Estimated by a model fitted to DFT

ML-estimated r2SCAN+rVV10 run on pyrite-type CuS2(110)/L12 ThRh3(110) finished: ideal work of separation (W_sep) = 3.26 J/m²
ML-estimated r2SCAN+rVV10 run on cubic ThN(100)/L12 CuAu3(110) finished: ideal work of separation (W_sep) = 2.49 J/m²
ML-estimated r2SCAN+rVV10 run on fcc Pt(110)/orthorhombic YCuS2(001) (remark: this method failed a lab check: work of separation) finished: ideal work of separation (W_sep) = 1.44 J/m²
ML-estimated r2SCAN+rVV10 run on Fm-3m HoAs(100) on P6/mmm LaCu2(10-11) finished: ideal work of separation (W_sep) = 1.62 J/m²
ML-estimated r2SCAN+rVV10 run on hexagonal Cd(0001)/hexagonal Ti5Si3(10-10) finished: ideal work of separation (W_sep) = 2.33 J/m²
ML-estimated r2SCAN+rVV10 run on R-3m KPrO2(10-14) on P3121 Te(10-10) finished: ideal work of separation (W_sep) = 0.5 J/m²
ML-estimated r2SCAN+rVV10 run on hexagonal Ta3AlC2(0001)/orthorhombic InS(101) (remark: this method failed a lab check: work of separation) finished: ideal work of separation (W_sep) = 3.02 J/m²
ML-estimated r2SCAN+rVV10 run on Li(110)/TaB(101) interface (remark: this method has passed no lab check, and failed one on pairs that react) finished: separation work = 2.26 J/m²
ML-estimated r2SCAN+rVV10 run on B2 TiRe(111)/orthorhombic Ni3B(010) finished: ideal work of separation (W_sep) = 5.6 J/m²
ML-estimated r2SCAN+rVV10 run on P-3m1 Ta2C(0001) on Pm-3m ErMg(111) finished: ideal work of separation (W_sep) = 3.36 J/m²
ML-estimated r2SCAN+rVV10 run on P63/mmc Ti(10-10) on Imma BaAg2(011) finished: ideal work of separation (W_sep) = 2.06 J/m²
ML-estimated r2SCAN+rVV10 run on antifluorite Rh2P(111)/oP10-CrB4(100) finished: ideal work of separation (W_sep) = 3.88 J/m²